Estimates, from a fitted model

# ML-estimated band gap energy [eV]; ML-estimated formation enthalpy [eV per atom]; ML-estimated bulk modulus B [GPa]; ML-estimated Debye characteristic temperature [K]; ML-estimated room-temperature thermal conductivity [W/(cm K)]
As0.78P0.22: 0.38 -0.01 34.7 239 0.0432
K2AuAsO3S: 2.31 -1.3 25.8 207 0.0105
RbInTe2: 1.88 -0.8 17.4 141 0.0094
Al0.37In0.63P: 2.23 -0.50 77 355 0.117
Cs1.84Tl0.16TeI6: 1.49 -0.8 13.1 105 0.00411
KSnP: 1.06 -0.46 33.2 257 0.0249
KBa2OsO6: 0.87 -2.2 79 264 0.0146
Cd0.25Ca0.75F2: 8.77 -3.8 87 440 0.0298